Surrogate-model predictions

1. β-Ga2O3 (C2/m), Mg on Ga's site next to interstitial C: ML-predicted HSE06 (remark: shallow levels aren't counted) E(0/+) - E_VBM 2.86 eV
2. ferroelectric orthorhombic hafnium oxide, S at the O position complexed with Na at the Hf position (SO–NaHf): ML-predicted HSE06 pairing energy (positive means attraction) for neutral defects 3.99 eV
3. silicon carbide (#186), vacancy-mediated Bi diffusion on the Si sublattice, 4H, 2+ charge state: ML-predicted HSE06 migration barrier 6.9 eV
4. theta-alumina, interstitial O complexed with Li at the Al position (O_i–Li_Al): estimated HSE06 (remark: shallow levels aren't counted) E(0/+) - E_VBM 0.6 eV
5. wurtzite gallium nitride (#186), vacancy on the N sublattice complexed with S at the N position (VN–SN): surrogate HSE06 (remark: shallow levels aren't counted) E(0/+) - E_VBM 2.57 eV
6. rutile titanium dioxide (#136), interstitial Ti complexed with interstitial Cu (Ti_i–Cu_i): estimated HSE06 pairing energy (positive means attraction) for neutral defects 0.58 eV
7. hexagonal boron nitride, Sc at the B position complexed with Sb at the B position (ScB–SbB): ML-estimated HSE06 (remark: shallow levels aren't counted) E_CBM - E(2−/−) 0.5 eV
8. w-aluminum nitride, Sn at the Al position complexed with Mn at the Al position (SnAl–MnAl): surrogate HSE06 (remark: shallow levels aren't counted) E(+/2+) - E_VBM 0.8 eV
9. rutile germanium dioxide (#136), interstitial C complexed with Te at the O position (C_i–Te_O): ML-estimated HSE06 pairing energy (positive means attraction) for Fermi level in the middle of the gap 0.7 eV
10. bixbyite In2O3 (Ia-3), Sn on In's site next to interstitial Be: ML-estimated HSE06 pairing energy (positive means attraction) for Fermi level at the host's own trapped hole's level -0.72 eV
11. WSe2 (P63/mmc), Cr migration by the interstitial mechanism, bulk 2H, charge 0: estimated HSE06 migration barrier 0.96 eV
12. m-zirconia, Ge at the Zr position complexed with Fe at the Zr position (GeZr–FeZr): surrogate HSE06 (remark: shallow levels aren't counted) E(−/0) - E_VBM 1.33 eV